A fitted model's guesses for materials that may not exist

| Compound | Theory | Specific interface energy γ_i [J/m2] |
|---|---|---|
| Nb3Sn–Ge (111) interface | ML-r²SCAN | 0.43 |
| TaPt3–Ge (110) interface | ML-r²SCAN | 0.74 |
| FeZn13–AlGaAs2 (001) interface | ML-r²SCAN | 0.77 |
| ReSi on ZnO(10-10) | ML-r²SCAN | 0.76 |
| ZrZn2–Cd2SeTe (110) interface | ML-r²SCAN | 0.28 |
| NiGe–ZnO (000-1) interface | ML-r²SCAN | 1.45 |
| Ti3Pt on AlGaN2(0001) | ML-r²SCAN | -0.96 |
| Mg5Ga2–α-Ga2O3 (0001) interface | ML-r²SCAN | -2.80 |
| TaNi2Ga–SiGe (100) interface | ML-r²SCAN | 0.64 |
| TiP–ZnO (0001) interface | ML-r²SCAN | -1.66 |
| PtIn2–β-Ga2O3 (100) interface | ML-r²SCAN | 1.24 |
| NbB2–α-Ga2O3 (0001) interface | ML-r²SCAN | 0.44 |
| OsB2–CdZnTe2 (001) interface | ML-r²SCAN | 1.77 |
| YGe–6H-SiC (0001) interface | ML-r²SCAN | 1.85 |
| Y3Ge5–H-terminated diamond (110) interface | ML-r²SCAN | 0.15 |
| TiAl2–Si (110) interface, with Er segregation | ML-r²SCAN | 0.46 |
| YIr2–BeTe (110) interface | ML-r²SCAN | 0.32 |
| Co–InP (110) interface | ML-r²SCAN | 1.36 |
| Ta2B–O-terminated diamond (100) interface | ML-r²SCAN | -3.41 |
| CaAg–InAs (100) interface | ML-r²SCAN | -1.23 |
| Mg–GaN (0001) interface | ML-r²SCAN | -0.52 |
| Ir2P–GaSb (110) interface | ML-r²SCAN | 0.66 |
| VIr3–SiGe (110) interface | ML-r²SCAN | 0.27 |
| PdSb2–InAs (100) interface | ML-r²SCAN | 0.80 |
| Y5Ge3 on 6H-SiC(0001) | ML-r²SCAN | 1.57 |
| NbH2–Ga2AsP (001) interface | ML-r²SCAN | 0.95 |
| FeB4–GaAs (110) interface | ML-r²SCAN | 1.81 |
| V3Pt on GaAs(110) | ML-r²SCAN | 1.05 |
| Mo2C–InGaAs2 (001) interface | ML-r²SCAN | 1.57 |
| TaIr–H-terminated diamond (100) interface | ML-r²SCAN | 2.88 |
| NbSi2 on InAs(001) | ML-r²SCAN | 1.47 |
| Mg2Y–α-Ga2O3 (0001) interface | ML-r²SCAN | -6.22 |